Estimated by a model fitted to DFT

Calculations on bct In(110) on a chalcopyrite-type CuPN2(110) substrate with ML-r²SCAN+rVV10 (remark: this method failed a lab check: work of separation) yield an ideal work of separation (W_sep) of 1.3 J/m2. Calculations on Co(0001) on TaB(111) (CrB structure) with ML-r²SCAN+rVV10 (remark: this method has passed no lab check, and failed one on pairs that react) yield a separation work of 4.5 J/m2.